ML-r2SCAN and r2SCAN+rVV10 gives InCoLa3S7 [P6_3] a static dielectric constant of 17.2.
ML-r2SCAN+rVV10 predicts that BiNd2O2 [P-3m1] has a bulk modulus of 84 GPa.
ML-r2SCAN+U gives VMnAsO6 [P4_2nm] (remark: without LO-TO splitting) a highest zone-center phonon frequency of 802 cm⁻¹.
an ML model of the study of a defect (r2SCAN, against HSE06's band edges) predicts that interstitial Cu in HfSnO4 [P-1] (remark: further charges may be stable) has a defect's formation energy in mid-gap, under the growth that favours it of 1.50 eV.
ML-r2SCAN+rVV10 gives melt-quenched amorphous Zn23.4Ge10.6Ga8.5O57.4 (remark: a learned potential made the glass) a formation energy of -1.72 eV/atom.
ML-r2SCAN+rVV10 with HSE06 band edges gives GeF2 (100) [P2_12_12_1] deposited on ZrS2 (0001) [P-3m1] a valence offset (film less substrate) of -0.18 eV.
ML-r2SCAN+rVV10 with HSE06 band edges predicts that the Mo3Ga (111) [Pm-3n]/SiO2 (10-10) [P3_221] interface (remark: this method failed a lab check) has an electron barrier of 3.30 eV.
ML-r2SCAN+rVV10 gives Im-3m Mo(100) on R-3 CrI3(0001) (remark: this method failed a lab check) a work of separation of 1.47 J/m².
ML-r²SCAN predicts that the (100) surface of CoAl2Si2 [C2/m] has a surface energy of 1.19 J/m².
ML-r2SCAN+rVV10 gives La4Ga2N [I4/mmm] a bulk modulus of 58 GPa.
ML-HSE06+SOC gives Al0.3125Ga0.6875As/Al0.75Ga0.25Sb on InP(001) (remark: this method failed a lab check) a hole barrier from the first layer into the second of -0.55 eV.
ML-r2SCAN, quasi-harmonic to first order gives In2ZrSc [Pmmm] a mean linear thermal expansion at 300 K by r2SCAN of 11.1 10⁻⁶/K.